Predictions of a model fitted to DFT for possibly hypothetical materials (not first-principles results):

crystal & symmetry & functional & E$_{f}$ [eV/atom] \\
\hline
PdPbBi & F$\bar{4}$3m & ML-r2SCAN & -0.19 \\
ZnInSbSe & P4$_{2}$/mmc & ML-r2SCAN+rVV10 & -0.34 \\
La$_{3}$Ag$_{4}$Zn$_{4}$ & Immm & ML-r2SCAN & -0.28 \\
GaRuO$_{4}$ & P2/c & ML-r2SCAN & -1.46 \\
TbWB4 & Pbam & ML-r2SCAN+rVV10 & -0.68 \\
Zn$_{5}$Al$_{10}$Se$_{12}$S$_{8}$ & C2/c & ML-r2SCAN+rVV10 & -1.04 \\
Sr$_{12}$Ag$_{5}$Ge & Immm & ML-r2SCAN & -0.22 \\
AuBiTe & P213 & ML-rev-vdW-DF2 & -0.07 \\
LuScO$_{2}$ & R$\bar{3}$m & ML-r2SCAN+rVV10 & -3.20 \\
Mg2VCo3Cu4O11 & Amm2 & ML-r2SCAN+U & -1.60 \\
YAuS$_{2}$ & P6$_{3}$/mmc & ML-HSE06 & -1.49 \\
Hg2MgTe3 & Cmc21 & ML-r2SCAN & -0.48 \\
Tm$_{3}$Ga$_{2}$S & Immm & ML-r2SCAN & -1.19 \\
Cu$_{2}$F$_{3}$ & Imm2 & ML-r2SCAN & -1.51 \\
ZrAlSb$_{2}$ & P$\bar{3}$m1 & ML-r2SCAN & -0.40 \\
CuHg$_{2}$AlTe$_{4}$ & I$\bar{4}$ & ML-r2SCAN & -0.31 \\